Surrogate-model predictions for known or invented materials

RuAl(110) on LiGaO2(100) (β-NaFeO2 structure) was studied in ML-r2SCAN+rVV10 with HSE06 band edges, where its Schottky barrier height for electrons equals 1.6 eV. Within ML-r2SCAN+rVV10 with HSE06 band edges, Bi(0001)/Zr-terminated SrZrO3(010) (orthorhombic perovskite structure) is found to have a Schottky barrier height for electrons of 2.6 eV. Sb(0001)/YF3(010) (β-YF3 structure) was studied in ML-r2SCAN+rVV10 with HSE06 band edges, where its Schottky barrier height for electrons equals 4.0 eV. Ta(110)/CdF2(110) (fluorite structure) was studied in ML-r2SCAN+rVV10 with HSE06 band edges, where its Schottky barrier height for electrons equals 0.0 eV. CuAu(101) on Li2SiO3(100) (lithium metasilicate structure) was studied in ML-r2SCAN+rVV10 with HSE06 band edges, where its Schottky barrier height for electrons equals 3.9 eV. Sb(0001)/LaScO3(010) (orthorhombic perovskite structure) was studied in ML-r2SCAN+rVV10 with HSE06 band edges, where its Schottky barrier height for electrons equals 2.9 eV. Within ML-r2SCAN+rVV10 with HSE06 band edges, CuPd(110)/Ta3N5(011) (pseudobrookite structure) is found to have a Schottky barrier height for electrons of 0.3 eV. Within ML-r2SCAN+rVV10 with HSE06 band edges, Ga(010) on HfSiO4(100) (zircon structure) is found to have a Schottky barrier height for electrons of 2.5 eV.